Machine-learned estimates follow: all values approximate what the named method would give, and none is a calculation or measurement. Some random noise has been added.

The estimated HSE06 prediction for the binding energy (positive means attraction) for neutral defects of the Sc interstitial next to vanadium incorporated on the Ge sublattice in zincblende SiGe (alloy with ordered site occupancy) is 1.89 eV.
We report the estimated HSE06 incremental interstitial binding energy for a single Cl interstitial bound to the vacancy-dopant cluster Bi4V in diamond-cubic germanium (Fd-3m, no. 227) (remark: all defects neutral) as 0.8 eV.
According to estimated HSE06, the neutral-interstitial binding energy for an interstitial F atom held at a monovacancy with two Ga substituted in its first shell in diamond cubic Si equals 2.9 eV.
For reference, the estimated r²SCAN segregation energy per atom (most stable interface position minus a position inside the semiconductor) for one Ga atom in place of a host Si atom at the plane of contact between a-Sc₀.₉Al₀.₁O₁.₅ and Si (100) (remark: an idealized interface; a learned potential made the glass) is 0.4 eV.
Our estimated HSE06 estimate of the pair dissociation energy (energy needed to split the neutral pair into isolated neutral defects) for the nearest-neighbour configuration of an adsorbed C atom and S occupying one Se site in monolayer MoSe₂ is -1.12 eV.
The dopant segregation energy (best interface site relative to the semiconductor interior, negative if the interface is preferred) that estimated r²SCAN assigns to H at an interstitial site at the interface that Si (100) forms with a-TaYO₄ (remark: an idealized interface; a learned potential made the glass) is about -0.5 eV.
Density functional theory with estimated r2SCAN+rVV10 puts the relaxed work of separation (impurity left on the energetically preferred surface) for CuPd (110) on X1 oxyorthosilicate-structured La₂SiO₅ (1̄01) with O at 13.8 atoms per nm² trapped beneath the film (remark: this method failed a lab check: a work of adhesion's change between two substrates) at 1.30 J/m².
The estimated HSE06 prediction for the binding energy Eb (positive means attraction) for neutral defects of a defect pair of a platinum interstitial and substitutional oxygen on the arsenic site in zincblende BAs is 3.6 eV.
The short answer is that the estimated r²SCAN minimum segregation energy (interface minus semiconductor interior, at the most favourable site) for the In_Si substitutional defect at the PdSi/Si (110) interface (remark: an idealized interface) is -1.3 eV.
